According to ML-HSE06, PbIn2F4 (I4/mmm) has an estimated minimum vertical band gap in the presence of SOC of 2.3 eV.
At the ML-r2SCAN level, YSc5Rh4 (P4/mmm, No. 123) (remark: probably metallic, and in good metals electrons carry most of the heat) shows a κL,min of 0.79 W/m-K.
At the ML-r2SCAN level, TiZn3AgB3 (Amm2, No. 38) shows a lowest plasmon frequency of 16 eV.
According to ML-r2SCAN+U, Sr2LaNbO6 (Fm-3m, No. 225) (300 K) has a coherence contribution to lattice thermal conductivity in percent of 33.